Task: estimate the ML-DFT-r2SCAN result for paired Ni-on-Ge and Ge-on-Ni antisites in monoclinic Ni6Ge5 [C2/m] (charge: 0).
Answer: formation energy of a close antisite pair 1.59 eV

Task: estimate the ML-DFT-r2SCAN result for paired Zn-on-As and As-on-Zn antisites in orthorhombic Zn5Ca6As [Cmmm] (charge: 0).
Answer: formation energy of a close antisite pair 0.35 eV

Q: What does ML-DFT-r2SCAN give for Ge and Mo on each other's sites in Cd2GeMoP4 [I-4] (charge: 0)?
A: The formation energy of a close antisite pair is 1.25 eV.

Task: estimate the ML-DFT-r2SCAN result for paired As-on-Sc and Sc-on-As antisites in orthorhombic Sc4AsS3 [Cmmm] (charge: 0).
Answer: formation energy of a close antisite pair 7.66 eV

Task: estimate the ML-DFT-r2SCAN result for paired Al-on-Ni and Ni-on-Al antisites in orthorhombic Al3Ni5 [Cmmm] (charge: 0).
Answer: formation energy of a close antisite pair 0.85 eV

Q: What does ML-DFT-r2SCAN give for paired Ga-on-Sc and Sc-on-Ga antisites in monoclinic ordered Sc0.125Ga0.875N [Cm] (charge: 0)?
A: The formation energy of a close antisite pair is -0.50 eV.

Q: What does ML-DFT-r2SCAN give for paired Cu-on-Ba and Ba-on-Cu antisites in monoclinic Cu5RaBaS7 [C2] (charge: 0)?
A: The formation energy of a close antisite pair is 2.27 eV.

Task: estimate the ML-r2SCAN+rVV10 result for Sn and S on each other's sites in BaSr3SnS5 [P1] (charge: 0).
Answer: formation energy of a close antisite pair 4.55 eV

Task: estimate the ML-r2SCAN+U result for Si and Zn on each other's sites in SiZnO3 [R-3] (charge: 0).
Answer: formation energy of a close antisite pair 2.66 eV

Task: estimate the ML-DFT-r2SCAN result for paired S-on-Mg and Mg-on-S antisites in tetragonal MgCa4S5 [I4/m] (charge: 0).
Answer: formation energy of a close antisite pair 6.57 eV

Task: estimate the ML-DFT-r2SCAN result for paired Pt-on-Zn and Zn-on-Pt antisites in monoclinic PtZnLa2Se6 [P2_1/c] (charge: 0).
Answer: formation energy of a close antisite pair 0.88 eV

Task: estimate the ML-DFT-r2SCAN result for Hf and W on each other's sites in Hf7WN8 [Fm-3m] (charge: 0).
Answer: formation energy of a close antisite pair -0.25 eV

Task: estimate the ML-DFT-r2SCAN result for paired P-on-Bi and Bi-on-P antisites in monoclinic Bi2O5P [C2/c] (charge: 0).
Answer: formation energy of a close antisite pair 3.89 eV

Task: estimate the ML-DFT-r2SCAN result for paired Ca-on-Ag and Ag-on-Ca antisites in orthorhombic AgCaAs2 [Pnma] (charge: 0).
Answer: formation energy of a close antisite pair 1.33 eV

Q: What does ML-DFT-r2SCAN give for Al and Au on each other's sites in Zr7AlFe9Cu3Au [P63/mmc] (charge: 0)?
A: The formation energy of a close antisite pair is 0.20 eV.

Q: What does ML-DFT-r2SCAN give for paired Al-on-Pd and Pd-on-Al antisites in tetragonal Al2Pd2La [P4/nmm] (charge: 0)?
A: The formation energy of a close antisite pair is 0.67 eV.

Q: What does ML-r2SCAN+rVV10 give for Y and Te on each other's sites in YTe [P-3m1] (charge: 0)?
A: The formation energy of a close antisite pair is 6.38 eV.

Q: What does ML-DFT-r2SCAN give for Al and Ni on each other's sites in AlNi3Si [Pm-3m] (charge: 0)?
A: The formation energy of a close antisite pair is 1.41 eV.

Task: estimate the ML-DFT-r2SCAN result for V and Zr on each other's sites in ZrV4P12 [R3] (charge: 0).
Answer: formation energy of a close antisite pair 1.32 eV

Task: estimate the ML-DFT-r2SCAN result for paired Pt-on-Zr and Zr-on-Pt antisites in cubic PtZr3 [Pm-3n] (charge: 0).
Answer: formation energy of a close antisite pair 1.59 eV

Task: estimate the ML-DFT-r2SCAN result for paired S-on-Hg and Hg-on-S antisites in hexagonal HgS [P6_3mc] (charge: 0).
Answer: formation energy of a close antisite pair 3.31 eV

Q: What does ML-DFT-r2SCAN give for paired As-on-Pt and Pt-on-As antisites in monoclinic PtY4AsS2 [P2/m] (charge: 0)?
A: The formation energy of a close antisite pair is 0.44 eV.

Q: What does ML-DFT-r2SCAN give for paired Fe-on-Ge and Ge-on-Fe antisites in tetragonal Co11Fe8Ge4 [P-42m] (charge: 0)?
A: The formation energy of a close antisite pair is 0.05 eV.

Q: What does ML-DFT-r2SCAN give for C and Hf on each other's sites in Hf2CdC [P63/mmc] (charge: 0)?
A: The formation energy of a close antisite pair is 9.91 eV.

Task: estimate the ML-DFT-r2SCAN result for paired Sc-on-As and As-on-Sc antisites in orthorhombic Sc7AsS5 [Cmcm] (charge: 0).
Answer: formation energy of a close antisite pair 5.00 eV

Task: estimate the ML-DFT-r2SCAN result for paired Ir-on-Ag and Ag-on-Ir antisites in trigonal AgIrLi2H6 [P-3m1] (charge: 0).
Answer: formation energy of a close antisite pair 2.77 eV

Task: estimate the ML-r2SCAN+rVV10 result for Na and Rb on each other's sites in RbNaS [Pnma] (charge: 0).
Answer: formation energy of a close antisite pair 0.86 eV

Task: estimate the ML-DFT-r2SCAN result for paired P-on-N and N-on-P antisites in monoclinic Be2AsP2NO4 [P2_1] (charge: 0).
Answer: formation energy of a close antisite pair 7.37 eV

Q: What does ML-DFT-r2SCAN give for C and Ta on each other's sites in ScTaC [P3m1] (charge: 0)?
A: The formation energy of a close antisite pair is 9.42 eV.

Q: What does ML-DFT-r2SCAN give for paired B-on-Pt and Pt-on-B antisites in hexagonal PtB2 [P6/mmm] (charge: 0)?
A: The formation energy of a close antisite pair is 2.67 eV.

Task: estimate the ML-r2SCAN+rVV10 result for paired Mn-on-Fe and Fe-on-Mn antisites in orthorhombic Fe2Mn4P3 [Amm2] (charge: 0).
Answer: formation energy of a close antisite pair 0.37 eV

Q: What does ML-DFT-r2SCAN give for paired Mn-on-Ni and Ni-on-Mn antisites in hexagonal NiMnP [P-62m] (charge: 0)?
A: The formation energy of a close antisite pair is 0.98 eV.